ML estimates for real and hypothetical materials:

At the ML-r²SCAN level, ordered Cd0.5Mg0.5GeSb2(101) surface (space group I-4, No. 82) shows a γ_surf of 0.5 J m-2.

According to ML-RPBE, TaRe2(101) surface (space group I4/mmm, No. 139) has a γ_surf of 3.0 J m-2.